## AlNdSrCdSe5 (Fmmm)
ML-r2SCAN results
E_f: -1.5 eV atom⁻¹

## interface between Nb (110) and MoSi2 (101)
ML-r²SCAN+rVV10 results
remark: this method failed a lab check
W_sep: 4.4 J/m^2

## Se in Au at 600 K
ML-r2SCAN results
free energy of grain boundary segregation: -0.5 eV

## BiErO3 (R3c)
ML-r²SCANh results
remark: without LO-TO splitting
maximum zone-center phonon frequency (no LO-TO splitting): 630 1/cm